Calculated results with some random noise added

| formula | symmetry | case | functional | remark | charge-state transition level (3+/2+) referenced to the VBM [eV] |
|---|---|---|---|---|---|
| α-Al2O3 | R-3c | C on O's site next to Ca on Al's site | approximate HSE06 | the host may rearrange around C_O–Ca_Al(+2); the host may rearrange around C_O–Ca_Al(+3) | 1.94 |